Properties predicted by machine learning for materials that may not exist:

Crystal & Symmetry & Case & Method & Remark & Result \\
\hline
WZnBa$_{2}$O$_{6}$ & C2/c & - & ML-r2SCAN meta-GGA & without LO-TO splitting & highest Γ-point phonon frequency 822 cm-1 \\
ZnAuPS4 & I-4 & - & ML-r²SCAN+rVV10 & - & G-modulus 19.2 GPa \\
GdSc3O6 & Ia-3 & O migration by the vacancy mechanism, charge: -2, path: the easiest & ML-HSE06 on a learned potential's paths & - & E$_{m}$ 0.69 eV \\
Co(10$\bar{1}$0)–GeS monolayer interface & - & - & ML-r²SCAN+rVV10 with HSE06 band edges & this method failed a lab check & φ$_{Bn}$ 0.84 eV \\